Machine-learning estimates, not calculations

[estimated r2SCAN+rVV10] orthorhombic VB(010) deposited on orthorhombic Ag3Sn(001): work of separation = 2.83 J/m²